β-Al1.5In0.25Ga0.25O3–β-AlGaO3 heterointerface on β-Al0.75Ga1.25O3(001)
functional: an ML model of a dielectric-dependent hybrid + SOC
remark: this method failed a lab check
conduction band offset ΔE_c (positive if lower in β-Al1.5In0.25Ga0.25O3): 0.1 eV

amorphous Y60Zr19Ta16Si5 oxide
functional: ML-r2SCAN with HSE06's shift
remark: a learned potential made the glass; this method failed a lab check
estimated Tauc optical gap: 5.1 eV